Approximate values: calculated results with some random noise added.

If you need the energy of segregation to the interface from within AlN for In incorporated on Al or Ga sites at the AlN/GaN(0001) heterojunction interface (0.71·10¹⁴ at./cm²), approximate r²SCAN gives about -0.03 eV.
According to approximate HSE06, the binding energy E<sub>b</sub> (neutral defects, > 0 is attractive) for the complex formed by Cl substituting for S and N substituting for S (Cl<sub>S</sub>–N<sub>S</sub>) in 2H-MoS<sub>2</sub> equals 1.50 eV.
Approximate r2SCAN (VASP, relaxed) | Sb for Ge in the film (site 24, with 7 Ti as neighbours) at a contact of amorphous Ti0.50(Si,Ge)0.50 on Si0.5Ge0.5, wide sample 6 | ΔΦ<sub>Bn</sub> | about 0.0 eV
Method: approximate HSE06; property: binding energy E<sub>b</sub> (Fermi level at the host's own trapped hole's level, > 0 is attractive); structure: the complex formed by Al substituting for Hf and a H interstitial (Al<sub>Hf</sub>–H<sub>i</sub>) in monoclinic HfO<sub>2</sub> (P2<sub>1</sub>/c) (remark: the host may rearrange around Al_Hf(+1)); value: about 0.11 eV.
Approximate r2SCAN (VASP, on a learned potential's structure, cutoff ev: 450, mesh ang: 32, semicore: True) | a Σ19(331) grain boundary in Rh, second form, with O for its tight atom | mean segregation energy ΔE<sub>seg</sub> per point defect | about -1.14 eV
Method: approximate HSE06; property: migration barrier along [0 0 1]; structure: Ag hopping between interstitial positions in polar orthorhombic HfO<sub>2</sub> (q=+1); value: about 1.30 eV.
We report the approximate HSE06 E(interstitial in In<sub>0.25</sub>Ga<sub>0.75</sub>N bulk) − E(main interface site) for Cu_i at the In<sub>0.25</sub>Ga<sub>0.75</sub>N/GaN(0001) heterointerface (2.85·10¹⁴ at./cm²) as about -0.1 eV.
Based on approximate HSE06, the relative solute energy in bulk Si<sub>0.5</sub>Ge<sub>0.5</sub> (solute in bulk Ge taken as zero) for Si<sub>0.5</sub>Ge<sub>0.5</sub> on Ge(001) with a substitutional Sb impurity (Ge or Si site) at the interface (1.55·10¹⁴ at./cm²) (remark: the alloy is an ordered stand-in) is estimated at -0.06 eV.
Approximate r²SCAN puts the (−1/−2) charge transition level above the VBM for the complex formed by Al substituting for Zn and a vacant In site (Al<sub>Zn</sub>–Va<sub>In</sub>) in InGaZnO<sub>4</sub> (P2/m, ordered alloy phase) (remark: Al_Zn–v_In can rearrange into a lower defect) at 1.00 eV.
If approximate r2SCAN+rVV10 with HSE06 band edges is used for the 2D heterostructure MoTeS/HfSeS, the resulting CBO (MoTeS − HfSeS) is about 0.08 eV.
Q: What is the approximate r²SCAN work of adhesion W<sub>ad</sub> for rigid separation for a crystalline CuNb gate electrode on a-HfSiO<sub>4</sub>, with 4.5 O/nm² at the interface (remark: a learned potential made the glass)? A: about 2.39 J/m2.
For reference, the approximate r2SCAN+rVV10 with HSE06 band edges CBO (ZrS<sub>2</sub> − Se) for P-3m1 ZrS2(0001) on P3121 Se(10-10) is about -1.09 eV.
For a system consisting of S hopping between interstitial positions in monoclinic ZrO<sub>2</sub> (q=-2) (remark: r2SCAN's barrier changed by +0.90 eV from the smaller supercell to the larger, so it may not be converged in the cell's size; The r2SCAN search in 240 sites also met a path whose top is at only about 1.1 eV), the approximate HSE06 E<sub>mig</sub> within the (1 0 0) plane is about 1.4 eV.
For substitutional N on Ge or Si sites at the Si<sub>0.75</sub>Ge<sub>0.25</sub>/Si(001) interface (1.69·10¹⁴ at./cm²) (remark: another sort of site lies lower; the alloy is an ordered stand-in; a nearly equal site gives another shift), we find the approximate r²SCAN E<sub>rel</sub> (substitutional, Si atomic layer 3, main interface site = 0) to be 0.10 eV.
Note that the approximate HSE06 energy of segregation to the interface from within Si<sub>0.75</sub>Ge<sub>0.25</sub> for substitutional N on Ge or Si sites at the Si<sub>0.75</sub>Ge<sub>0.25</sub>/Si(001) interface (1.69·10¹⁴ at./cm²) (remark: another sort of site lies lower; the alloy is an ordered stand-in; a nearly equal site gives another shift) is about 0.0 eV.
